Output of a DFT surrogate for known or invented materials (not first-principles results)

tetragonal NdTe₂ (neodymium ditelluride) in P4/nmm / ML-HSE06 (remark: 4f levels left out) / estimated electronic band gap: 0.00 eV
orthorhombic lithium copper iridium selenide (Li₃CuIr₄Se₈) in Pmma / ML-HSE06 / estimated electronic band gap: 1.11 eV
PbLa7GaV7O24 in R3 / ML-DD-RSH-CAM with spin-orbit coupling / estimated electronic band gap: 1.98 eV
Li3Sc2VCd4Se8S3 in P-1 / ML-GW (G0W0 from r2SCAN) / estimated electronic band gap: 1.41 eV
trigonal dysprosium cobalt gallium oxide (Dy₃CoGa₂O₉) in P3̄m1 / ML-HSE06 (remark: 4f levels left out) / estimated electronic band gap: 4.34 eV
Tl2GaCu2Ni2O9 in I-4 / ML-HSE06 / estimated electronic band gap: 0.41 eV
tetragonal Tl₂SnClF₅ in I4mm / ML-DD-RSH-CAM with spin-orbit coupling / estimated electronic band gap: 6.30 eV
Na2HgGeS4 in P-3c1 / ML-GW (G0W0 from HSE06) / estimated electronic band gap: 3.38 eV
SnPO3Cl3 in Pmn21 / ML-HSE06 / estimated electronic band gap: 4.44 eV
triclinic BaMgZnH₈Rh in P1̄ / ML-HSE06 / estimated electronic band gap: 2.08 eV
monoclinic K₂SnPH in P2₁/m / ML-HSE06 / estimated electronic band gap: 1.41 eV
orthorhombic niobium palladium sulfide (Nb₂Pd₃S₈) in Pbam / ML-HSE06 / estimated electronic band gap: 1.21 eV
orthorhombic lithium radium arsenide (LiRaAs) in Pnma / ML-DD-RSH-CAM with spin-orbit coupling / estimated electronic band gap: 1.30 eV
tetragonal CsRbNa₂OBr₂ in I4mm / ML-HSE06 / estimated electronic band gap: 2.85 eV
trigonal strontium titanium uranium sulfide (Sr₃TiU₂S₉) in P3̄m1 / ML-HSE06 / estimated electronic band gap: 1.16 eV
rhombohedral bismuth calcium telluride (Bi₂CaTe₄) in R3̄m / ML-HSE06+D3 / estimated electronic band gap: 1.11 eV
monoclinic Sb₂(SO₃)₂(SO₄) in C2/c / ML-GW (G0W0 from r2SCAN) / estimated electronic band gap: 6.40 eV
AgS3 in P21/c / ML-HSE06 / estimated electronic band gap: 1.45 eV
orthorhombic LiNiPO₄ (lithium nickel phosphate) in Imma / ML-PBE0 / estimated electronic band gap: 5.93 eV
cubic Rb₂Ge₂O₃ in I2₁3 / ML-HSE06 / estimated electronic band gap: 2.43 eV
orthorhombic rhodium niobium oxide (RhNbO₄) in Fdd2 / ML-HSE06 / estimated electronic band gap: 2.20 eV
monoclinic CaNb₂Ga₂Sb₂Rh₂O₁₄ in P2₁/m / ML-DD-RSH-CAM / estimated electronic band gap: 2.75 eV
orthorhombic V₃Fe₆Cu₃AuO₁₆ in Pmmm / ML-HSE06 / estimated electronic band gap: 1.12 eV
cubic rubidium thallium scandium bromide (RbTlSc₂Br₈) in P4̄3m / ML-HSE06 / estimated electronic band gap: 4.57 eV
hexagonal AgBr (silver monobromide) in P6₃cm / ML-HSE06 / estimated electronic band gap: 2.39 eV
monoclinic GaGeSiP in Cc / ML-G0W0 with spin-orbit coupling / estimated electronic band gap: 1.50 eV
orthorhombic chromium zirconium vanadium nitride (CrZr₂VN₄) in Imma / ML-HSE06 / estimated electronic band gap: 0.00 eV
orthorhombic potassium lithium vanadium sulfide (KLi₂VS₄) in Ama2 / ML-HSE06 / estimated electronic band gap: 2.53 eV
LiSrScS3 in Pnma / ML-G0W0 with spin-orbit coupling / estimated electronic band gap: 3.24 eV
AuSc5O8 in F-43m / ML-HSE06 / estimated electronic band gap: 3.10 eV
orthorhombic Al(SeH)Se in Pca2₁ / ML-DD-RSH-CAM with spin-orbit coupling / estimated electronic band gap: 4.34 eV
monoclinic Ba₁₅CuHf₄Ti₁₂O₄₈ in Cm / ML-HSE06 / estimated electronic band gap: 3.14 eV